Neural-network predictions for real and hypothetical materials.

1. Ge2ON2 [Cmc21], point defect V_Ge: ML-HSE06 (remark: further charges may be stable) (+/0) thermodynamic transition level above the valence band edge 1.72 eV
2. Fe3Ge [Fm-3m], (1 1 0) face: an ML model of the study of adsorption in HSE06 (starting from r2SCAN's structures) H adsorption energy (HSE06) -0.84 eV
3. film of a-Hf0.6Si0.4O2 on Ge: ML-r2SCAN with hybrid band edges (remark: a learned potential made the glass; this method failed a lab check) electron barrier height 3.28 eV
4. CaSnO3/Ba0.5Sr0.5Zr0.25Ti0.75O3 heterojunction, (001) orientation, at the in-plane lattice constant of Ba0.5Sr0.5Zr0.25Ti0.75O3: an ML model of a dielectric-dependent hybrid + spin-orbit coupling (remark: this method failed a lab check) valence band lineup (CaSnO3 measured from Ba0.5Sr0.5Zr0.25Ti0.75O3) -0.90 eV
5. Cu2Eu2O5 [P21/c], (0 0 1) face: ML-r²SCAN valence band maximum below the vacuum level 5.06 eV
6. Zr3O5Te [I41md]: ML-r2SCAN+rVV10 electron effective mass 1.16 m_0
7. SiSn3Te2S6 [Pm], neutral point defect V_Sn, Sn-rich limit: ML-r2SCAN+rVV10 formation energy E_f 1.87 eV
8. C23H13NO2 [P21/m]: ML-r2SCAN+rVV10 hole effective mass 5.2 m_0
9. CuTlGdH2S2Br5 [P21]: ML-r2SCAN+rVV10 predicted band-gap energy 2.04 eV
10. Zr0.87Ba0.13O0.935N0.623 glass: ML-r2SCAN+rVV10 (remark: a learned potential made the glass) formation energy -2.79 eV/atom
11. film of NiAl on CdZnTe2(110): ML-r²SCAN areal energy density of the interface 1.33 J/m^2
12. bilayer B2S2O9: ML-r2SCAN+rVV10 (remark: this method failed a lab check) work of separation 0.239 J/m^2